Rough figures, taken from calculations and perturbed at random

| Compound | Symmetry | System | Functional | Remark | Result |
|---|---|---|---|---|---|
| corundum (Al2O3) | - | Ge_Al-Ti_Al pair | approximate HSE06 | - | binding energy (positive if they attract) (Ge_Al(-1) + Ti_Al(-1) → Ge_Al–Ti_Al(-2)) -0.24 eV |
| monoclinic HfO2 | - | Y occupying one Hf site adjacent to an interstitial F atom | approximate HSE06 | Y_Hf–F_i(0) can rearrange into a lower defect; the host may rearrange around Y_Hf–F_i(0); Y_Hf–F_i can rearrange into a lower defect; the host may rearrange around F_i(0); F_i can rearrange into a lower defect | binding energy of the neutral pair 0.87 eV |
| m-ZrO2 | - | nearest-neighbour pair of the Cl-on-O substitution and F occupying one O site | approximate HSE06 | - | ε(+4/+2) − E_V 0.51 eV |
| SiC | F-43m | interstitial Ru, q = +2, 3C | approximate r2SCAN | - | energy barrier for diffusion (excluding formation) (in all three dimensions) 2.8 eV |
| bixbyite In2O3 | - | B on the In site paired with a In vacancy [-3] | approximate HSE06 | - | migration barrier (in all three dimensions) 2.29 eV |